Rough figures, taken from calculations and perturbed at random

compound, space group, system, method, remark, result
silicon, -, Au_Si-C_Si complex, approximate HSE06, at or just beyond a band edge in HSE06, -1/-2 level relative to the VBM 1.27 eV
zinc-blende AlAs, F-43m, Be_Al substitution beside Be substituting for Al, approximate HSE06, -, energy of the 0/-1 transition above the valence band top -0.05 eV
rutile SnO2, -, vacancy left by a missing O atom next to In occupying one Sn site, approximate HSE06, at or just beyond a band edge in HSE06, +1/-1 charge-state transition energy above the VBM 2.57 eV
zinc-blende BAs, -, H_i interstitial, approximate HSE06, -, +1/0 level relative to the VBM 0.36 eV
"crystalline InGaZnO4, with Ga and Zn ordered in rows", -, substitutional W on the In site as a nearest neighbour of N substituting for O, approximate HSE06, N_O–W_In(+5) is lower with its parts further apart; the host may rearrange around N_O–W_In(+5); N_O–W_In(+5) may not be converged, location of ε(+5/+2) above the valence band edge 0.49 eV
rhombohedral LaAlO3, R-3c, 1NN complex of substitutional N on the O site with N occupying one O site, approximate HSE06, -, thermodynamic charge transition level (+2/+1) from the valence band 2.49 eV
anatase TiO2, -, Y replacing a Ti atom next to Y on the Ti site, approximate HSE06, -, position of the -1/-2 level above the VBM 0.98 eV
hexagonal La2O3, -, nearest-neighbor pair of an yttrium atom occupying a lanthanum site and nitrogen on the oxygen site, approximate HSE06, the host may rearrange around N_O–Y_La(+3); the host may rearrange around N_O–Y_La(+2), +3/+2 ionization level above the VBM 2.36 eV
2H-AlN, -, nearest-neighbor pair of substitutional S on the N sublattice and Ge at an Al site, approximate HSE06, -, 0/-1 charge-state transition energy above the VBM 5.31 eV
β-Ga2O3, C2/m, Fe on Ga's site next to Li on Ga's site, approximate HSE06, -, transition level for 0/-1 relative to the VBM 1.25 eV
zinc-blende GaAs, F-43m, complex of arsenic substituting for gallium and a N_As substitution, approximate HSE06, at or just beyond a band edge in HSE06, (+1/0) level measured from the valence band maximum -0.17 eV
4H-SiC, -, As on Si's site next to interstitial C, approximate HSE06, -, location of ε(+2/+1) above the valence band edge 0.77 eV
rutile GeO2, -, As_Ge-F_O complex, approximate HSE06, -, +2/0 thermodynamic level (from VBM) 2.61 eV
monoclinic HfO2, -, Sn_Hf-Cu_i complex, approximate HSE06, -, location of ε(+2/+1) above the valence band edge 2.59 eV
bulk 2H-MoS2, -, vacant Mo site immediately neighbouring one Ti atom in place of a host Mo atom, approximate HSE06, Ti_Mo–v_Mo(-3) may not be converged, position of the -2/-3 level above the VBM 1.09 eV
cubic Sc2O3, -, F on the O sublattice paired with the N-on-O substitution at nearest-neighbour distance, approximate HSE06, the host may rearrange around F_O–N_O(+5), E(+5/+3) − E_VBM 1.22 eV
cubic CaF2, -, O replacing a F atom, approximate HSE06, the host may rearrange around O_F(+2); the host may rearrange around O_F(+1), transition level above valence band (+2/+1) 1.17 eV
bulk hexagonal BN, -, first-neighbour pair formed by the Be_B substitutional defect and Be at a site normally held by B, approximate HSE06, -, ε(0/-1) referenced to the valence band edge 1.05 eV
cuprite Cu2O, -, N_O-N_O pair, approximate HSE06, -, transition level for -1/-2 relative to the VBM 0.71 eV
cubic diamond (C), -, nearest-neighbor pair of tin on the carbon site and aluminum substituting for carbon, approximate HSE06, -, position of the +1/0 level above the VBM 3.13 eV
zinc-blende InP, -, Be in place of one In atom next to a missing In atom, approximate HSE06, Be_In–v_In(0) can rearrange into a lower defect; the host may rearrange around Be_In–v_In(0); Be_In–v_In can rearrange into a lower defect, ε(0/-3) − E_V 0.85 eV
wurtzite ZnO, -, N on O's site, approximate HSE06, the host may rearrange around N_O(+3), (+3/0) level measured from the valence band maximum 0.85 eV
wurtzite GaN, -, Sc_Ga-N_i pair, approximate HSE06, -, thermodynamic charge transition level (+2/+1) from the valence band 0.28 eV
baddeleyite (ZrO2), -, nearest-neighbor pair of a titanium atom occupying a zirconium site and strontium in place of one zirconium atom, approximate HSE06, -, transition level above valence band (-2/-3) 4.28 eV